{"formula": "melt-quenched amorphous Sb₂₂Te₄₅Se₃₃ (at.%)", "xc": "ML-r²SCAN+rVV10", "remark": "a learned potential made the glass", "density [g/cm³]": 5.51}